# Output of a DFT surrogate for materials that may not exist

Calculations on Fe4PdPt15 (P4/mmm) with ML-r2SCAN yield a free-carrier plasma frequency of 4.7 eV.